ML-HSE06 hybrid DFT predicts that hydrogen at an interstitial site (H_i) in DyBi2O4I [P4/mmm, No. 123] (remark: further charges may be stable; 4f levels left out) has a (+1/0) thermodynamic transition level above the valence band edge of 2.13 eV.

ML-HSE06 hybrid DFT gives interstitial Se in Ca4W3SeO16 [C2] (remark: further charges may be stable) a (+1/0) thermodynamic transition level above the valence band edge of 2.68 eV.

ML-r2SCAN with HSE06 band edges predicts that the oxygen vacancy (V_O) in BaCO3 [Pnma, No. 62] (remark: further charges may be stable) has a (+1/0) thermodynamic transition level above the valence band edge of 2.49 eV.

ML-DD-RSH-CAM gives a lithium-on-magnesium substitution (Li_Mg) in ordered Mg0.75Zn0.25O [Pmn21, No. 31] (remark: further charges may be stable) a (+1/0) thermodynamic transition level above the valence band edge of 1.36 eV.

ML-HSE06 hybrid DFT predicts that V on Ta's site in LiTa2AsO8 [Cmcm] (remark: further charges may be stable) has a (+1/0) thermodynamic transition level above the valence band edge of 0.79 eV.

ML-r2SCAN with HSE06 band edges predicts that Cl on O's site in CaSiO3 [P-1] (remark: further charges may be stable) has a (+1/0) thermodynamic transition level above the valence band edge of 5.08 eV.

ML-r2SCAN with HSE06 band edges gives magnesium on the silver site (Mg_Ag) in AgCuMgSiS4 [I-4, No. 82] (remark: further charges may be stable) a (+1/0) thermodynamic transition level above the valence band edge of 2.76 eV.

ML-DD-RSH-CAM gives Nb on Hf's site in HfO2 [Pca21] (remark: further charges may be stable) a (+1/0) thermodynamic transition level above the valence band edge of 4.14 eV.

ML-r2SCAN with HSE06 band edges predicts that hydrogen at an interstitial site (H_i) in SiO2 [I-42d, No. 122] (remark: further charges may be stable) has a (+1/0) thermodynamic transition level above the valence band edge of 4.98 eV.

ML-DD-RSH-CAM predicts that a native arsenic interstitial (As_i) in ordered Sr3BiAs0.5P0.5 [P21/c, No. 14] (remark: further charges may be stable) has a (+1/0) thermodynamic transition level above the valence band edge of 0.65 eV.

ML-r2SCAN with HSE06 band edges gives interstitial H in CdCo2O6 [Pbcn] (remark: further charges may be stable) a (+1/0) thermodynamic transition level above the valence band edge of 1.62 eV.

ML-DD-RSH-CAM predicts that Au on Ba's site in BaSc2Si3O10 [P21/m] (remark: further charges may be stable) has a (+1/0) thermodynamic transition level above the valence band edge of 2.60 eV.

ML-r2SCAN with HSE06 band edges predicts that an ytterbium-on-silicon substitution (Yb_Si) in ordered Cs0.75Rb0.25TlSiTe2S [C2/m, No. 12] (remark: further charges may be stable) has a (+1/0) thermodynamic transition level above the valence band edge of 0.29 eV.

ML-HSE06 hybrid DFT predicts that calcium on the sulfur site (Ca_S) in CaS [R3m, No. 160] (remark: further charges may be stable) has a (+1/0) thermodynamic transition level above the valence band edge of 3.09 eV.

ML-HSE06 hybrid DFT gives Se vacancy in HgAlAsSe [R3m] (remark: further charges may be stable) a (+1/0) thermodynamic transition level above the valence band edge of 0.50 eV.

ML-r2SCAN with HSE06 band edges predicts that a native bismuth interstitial (Bi_i) in MgBi2F8 [P42/mmc, No. 131] (remark: further charges may be stable) has a (+1/0) thermodynamic transition level above the valence band edge of 4.42 eV.